Mn5Co6Ge (space group Immm), neutral Co vacancy, Co-rich
functional: ML-r2SCAN
E_f: 1.88 eV

InTiNbO6 (space group P42nm)
functional: ML-r2SCAN
K_0: 211 GPa

crystalline Bi3Ru on top of HfO2
functional: ML-r2SCAN
remark: a learned potential made the glass
ideal work of separation with unrelaxed surfaces: 0.23 J m⁻²

Si2N2O(010) with a Cd(0001) overlayer
functional: ML-r²SCAN+rVV10
remark: this method failed a lab check
separation work: 1.02 J m⁻²

La2O4Sr (space group P21/c)
functional: ML-r2SCAN
formation energy from the elements: -3.45 eV atom⁻¹

Cs2In3KSb12 (space group P21/m), temperature: 300
functional: ML-r²SCAN+rVV10
average LTC at 300 K excluding isotope scattering, from r2SCAN Boltzmann transport calculations: 0.71 W/(m K)

osmium sesquisilicide (space group Pbcn), Ga on the Si site, in the growth limit that most favours this defect
functional: ML-r²SCAN with HSE06 band edges
remark: further charges may be stable
ΔH_f (E_F = E_VBM + E_g/2): 0.22 eV

monolayer SnSe2 on Cu(111)
functional: ML-r²SCAN+rVV10 with HSE06 band edges
remark: this method failed a lab check
Schottky barrier Φ_n: 0.02 eV

TiAl contact to AlP(001)
functional: ML-r2SCAN
interfacial energy σ: 0.56 J m⁻²

fergusonite holmium tantalate (space group C2/c), Si on the O site
functional: ML-r²SCAN with HSE06 band edges
remark: further charges may be stable; 4f levels left out
(-1/0) CTL above the VBM: 3.77 eV

CuGe2Rh (space group Pm-3n)
functional: ML-r2SCAN
K_0: 141 GPa

As8GeSi2SnSr4 (space group P-1)
functional: ML-r2SCAN
shear modulus μ: 24.5 GPa

TiRe contact to Cd2SeTe(110)
functional: ML-r2SCAN
interfacial energy σ: 0.42 J m⁻²

TlCu3In6GeTe13 (space group R3), temperature: 300
functional: ML-r²SCAN+rVV10
average LTC at 300 K excluding isotope scattering, from r2SCAN Boltzmann transport calculations: 0.289 W/(m K)

MoO6TaZn2 (space group R3)
functional: ML-r²SCAN+U
remark: without LO-TO splitting
top zone-centre optical mode: 794 1/cm

Ag2Br6Np (space group P42/mnm)
functional: ML-r²SCAN+rVV10
m_e*: 17.8 m0

glassy Te57Se29Ge14
functional: ML-r²SCAN+rVV10
remark: a learned potential made the glass
energy of formation: 0.01 eV atom⁻¹

K3Se4Ta (space group Pnma), Ti on the Ta site
functional: ML-r²SCAN+rVV10 with HSE06 band edges
remark: further charges may be stable
(-1/0) CTL above the VBM: 0.88 eV

GaSb/In0.5Al0.5As0.5625P0.4375 on Ge(110)
functional: ML-HSE06 + spin-orbit coupling
remark: this method failed a lab check
valence band offset (GaSb relative to In0.5Al0.5As0.5625P0.4375): 1.50 eV

CuCl(110) on a hexagonal ZnS(10-10) substrate
functional: ML-r²SCAN+rVV10 with HSE06 band edges
valence band offset (CuCl relative to ZnS): 0.92 eV

K3ScTi6FeN11 (space group Ibam)
functional: ML-HSE06
high-frequency dielectric constant: 7.11

WMoSe4 (space group P-6m2), V on W's site, in the growth that favours it most
functional: ML-r²SCAN+rVV10 with HSE06 band edges
remark: further charges may be stable
ΔH_f (E_F = E_VBM + E_g/2): -0.11 eV

BaCoN3 (space group P-1)
functional: ML-r²SCAN, quasi-harmonic to first order
average linear CTE at 300 K (r2SCAN): 15.1 10⁻⁶/K

Li3NaO6Ti2 (space group C2/m)
functional: ML-r²SCAN+U
m_e*: 2.9 m0

Au2Pt7 (space group P-31m), (10-10) surface
functional: ML-r2SCAN
E_ads(S) from r2SCAN: -1.64 eV

Ga0.6875Al0.3125Sb/Al0.4375In0.5625P heterojunction grown on GaAs(001)
functional: ML-HSE06 + spin-orbit coupling
remark: this method failed a lab check
valence band offset (Al0.3125Ga0.6875Sb relative to In0.5625Al0.4375P): 1.68 eV

CdIn3Nb9O25 (space group P21), Sm on the Cd site
functional: ML-HSE06
remark: further charges may be stable; 4f levels left out
(0/+1) CTL above the VBM: 2.07 eV

KPrSe3S (space group P21/c), (100) surface, from the bulk band edges
functional: ML-HSE06
remark: 4f levels left out
valence band maximum below the vacuum level: 4.69 eV

crystalline Pt3Tc on amorphous Al2O3
functional: ML-r2SCAN
remark: a learned potential made the glass
ideal work of separation with unrelaxed surfaces: 1.56 J m⁻²

Hf2Ru (space group P-3m1), neutral missing Hf atom, Hf-rich conditions
functional: ML-PBEsol
E_f: 2.47 eV

Al3Ti12Zn (space group P4/mmm)
functional: ML-r2SCAN
electrical resistivity at 300 K: 73 μΩ cm

amorphous Ti79Si18Ba3 oxide
functional: ML-r²SCAN+rVV10
remark: a learned potential made the glass
energy of formation: -3.24 eV atom⁻¹